Estimates, from a fitted model

compound | ML-estimated high-frequency relative permittivity
Cs1.25Rb0.75S (space group Pnma, No. 62): 3.6
Li3MnF5: 1.9
Y1.6Sc0.4Al0.33SbS5: 7.4
I3KMn: 3.9
IF3 (iodine trifluoride): 2.9
V4NiO11: 4.9
Fe9Ag9S16: 10
Sc2PdSe4: 9
Pb0.6Sn0.4Se: 27
PdSb0.4P1.6: 19
BaNi3F8: 2.3
Ca2.82Yb1.18Bi3: 13
LiNbS3: 10
FeY(SeO3)3: 3.9
MgW3S7: 11
Sr3Fe2WO9: 5.2